A fitted model's guesses for known or invented materials (not first-principles results):

Calculations on Mn<sub>3</sub>RbBO<sub>8</sub> (P2<sub>1</sub>, monoclinic) with ML-HSE06 yield an estimated band gap of 2.75 eV.

Calculations on LaLu<sub>0.75</sub>Al<sub>0.25</sub>O<sub>3</sub>/SrSn<sub>0.25</sub>Hf<sub>0.75</sub>O<sub>3</sub>, (001) orientation, at the in-plane lattice constant of LaScO<sub>3</sub> with an ML model of a dielectric-dependent hybrid+SOC (remark: this method failed a lab check) yield a conduction band offset of the second layer with respect to the first layer of -0.74 eV.

Calculations on the (001) surface of LaOBr (P4/nmm) (from the bulk band edges) with ML-r2SCAN yield an IP of 7.39 eV.

With ML-r²SCAN+rVV10 with HSE06 band edges, we obtain for the TaSb<sub>2</sub> (001)/rhombohedral LaAlO<sub>3</sub> (0001) contact, coincidence cell 4 (remark: this method failed a lab check) an n-type Schottky barrier height of 0.88 eV.

Calculations on the Na<sub>2</sub>O (110)/CaZrO<sub>3</sub> (001) interface, coincidence cell 2 with ML-r²SCAN+rVV10 with HSE06 band edges yield a valence band offset of the film with respect to the substrate of 0.29 eV.

With ML-r²SCAN+D4, we obtain for NbS (P4/nmm, tetragonal) an E<sub>f</sub> of -1.00 eV per atom.

With ML-r2SCAN, we obtain for TcMg<sub>2</sub>La<sub>12</sub>BaO<sub>24</sub> (R-3, rhombohedral) an estimated band gap of 0.61 eV.

With ML-HSE06, we obtain for TiBi<sub>4</sub>Si<sub>2</sub>O<sub>12</sub> (I-42d, tetragonal) an estimated band gap of 4.57 eV.

Calculations on one aluminum and one germanium atom with their lattice sites swapped in Al<sub>5</sub>NaGe (P4/nmm, tetragonal) (charge: 0) with ML-r2SCAN yield a site-exchange energy for two neighboring atoms of 0.43 eV.

With ML-r2SCAN, we obtain for the (301) surface of MgZnZrIrSbO8 (P212121) an IP of 5.13 eV.

Calculations on MnInO<sub>5</sub>As (P-1, triclinic) with ML-r²SCAN+U+rVV10 yield an estimated band gap of 1.45 eV.

Calculations on NH<sub>4</sub>Nd(C<sub>2</sub>O<sub>4</sub>)(SO<sub>4</sub>)·H<sub>2</sub>O (P2<sub>1</sub>/c, monoclinic) with ML-r²SCAN+rVV10 (remark: 4f levels left out) yield an estimated band gap of 3.92 eV.

Calculations on Nb3Al2C (P4132) with ML-r2SCAN yield a bulk modulus B<sub>0</sub> of 200 GPa.

With ML-DD-RSH-CAM, we obtain for As<sub>Ge</sub> in AuRb<sub>3</sub>Ge<sub>4</sub> (Pmmn, orthorhombic) (remark: further charges may be stable) an ε(0/+1) − E<sub>v</sub> of 1.42 eV.

Calculations on glassy SiTaScON (15 at.% Si, 14.6 at.% Ta, 6.1 at.% Sc, 41.8 at.% O and 22.5 at.% N) with an ML model of a learned potential yield a density ρ of 5.28 g/cm3.

With ML-r²SCAN+rVV10 with HSE06 band edges, we obtain for WSSe monolayer (Se side down) on a NiSi<sub>2</sub> (111) electrode (remark: this method failed a lab check) an n-type Schottky barrier height of 1.13 eV.

Calculations on an amorphous SiO<sub>2</sub>/HfO<sub>2</sub> gate stack with 75% Ga–25% Ba oxide dipole layer with ML-r2SCAN (remark: a learned potential made the glass; this method failed a lab check; the HfO2 is largely crystalline) yield a threshold voltage shift ΔV<sub>th</sub> of -0.409 V.

Calculations on PbSe (110) on LuNiSb (110), coincidence cell 3 with ML-r²SCAN+rVV10 (remark: this method failed a lab check) yield an ideal work of separation (W<sub>sep</sub>) of 1.70 J m-2.

With ML-r2SCAN, we obtain for the (10-1) surface of Li2Ce2SeSO2 (P-1) a surface energy per unit area of 0.59 J m-2.

With ML-DD-RSH-CAM, we obtain for Ni<sub>Sc</sub> in ordered Sc<sub>2</sub>Se<sub>0.5</sub>S<sub>2.5</sub> (C2/m, monoclinic) (remark: further charges may be stable) an ε(0/+1) − E<sub>v</sub> of 0.07 eV.

Calculations on Fr2PtH4 (I4/mmm) with ML-r²SCAN+rVV10 yield a hole effective mass of 7.2 m_0.

With ML-r²SCAN+rVV10, we obtain for P6H6I2N2O (P-1) a hole effective mass of 2.60 m_0.

Calculations on MoV<sub>7</sub>Ca<sub>12</sub>O<sub>32</sub> (P1, triclinic) (T/K = 300) with ML-r2SCAN yield a lattice thermal conductivity without isotope scattering of 1.48 W m⁻¹ K⁻¹.

With ML-r2SCAN, we obtain for BiK<sub>3</sub>O<sub>4</sub> (P-1, triclinic) (temperature: 300) a direction-averaged phonon thermal conductivity of the isotopically pure crystal at 300 K from the Boltzmann transport equation with r2SCAN of 1.16 W m⁻¹ K⁻¹.

Calculations on ZnBa<sub>2</sub>Te<sub>2</sub>H<sub>2</sub> (P-4m2, tetragonal) with ML-HSE06 yield an estimated band gap of 2.48 eV.

With ML-r²SCAN with HSE06 band edges, we obtain for S<sub>Zn</sub> in ordered ZnSe<sub>0.8</sub>S<sub>0.2</sub> (R3m, rhombohedral) (in the growth regime where the defect forms most readily) (remark: further charges may be stable) a formation energy with the Fermi level at midgap of 2.35 eV.

With ML-r2SCAN, we obtain for a NbIr<sub>3</sub> contact to AlN (0001) an interfacial energy of 2.56 J m-2.

With ML-r2SCAN, we obtain for La3CoSi2 (Pnma) a shear elastic modulus of 26.5 GPa.

With ML-r²SCAN+rVV10, we obtain for ordered SnSe<sub>0.25</sub>S<sub>0.75</sub> (P-1, triclinic) a shear elastic modulus of 19.8 GPa.

With ML-r²SCAN+rVV10, we obtain for the (111) surface plane of C<sub>18</sub>H<sub>16</sub> (P4<sub>2</sub>/mcm, tetragonal) an IP of 5.25 eV.

With ML-r2SCAN, we obtain for NiGd<sub>2</sub>Si<sub>3</sub> (Fmmm, orthorhombic) an estimated band gap of 0.00 eV.

Calculations on Sm<sub>Th</sub> in Th<sub>2</sub>Se<sub>5</sub> (Pbcn, orthorhombic) with an ML model of the study of a defect (r²SCAN, against HSE06's band edges) (remark: further charges may be stable) yield a defect formation energy at mid-gap under the most favorable growth conditions of -0.11 eV.